Machine-learning estimates, not calculations

Q: What does ML-predicted HSE06 give for the nearest-neighbour pair of the Fe_i defect and Re on the Hf sublattice in monoclinic HfO2 (P21/c)?
A: The stabilization energy of the pair in Re_Hf(+1) + Fe_i(0) → Re_Hf–Fe_i(+1) is 0.53 eV.

Task: estimate the ML-HSE06 result for S substituting for C paired with a Te_Si substitution in 3C-SiC (remark: shallow levels aren't counted).
Answer: transition level above valence band (+2/+1) 2.05 eV

Q: What does ML-predicted HSE06 give for a pair made of Ge substituting for Zr and an interstitial vanadium atom in baddeleyite (ZrO2) (remark: shallow levels aren't counted)?
A: The transition level above valence band (+2/+1) is 2.92 eV.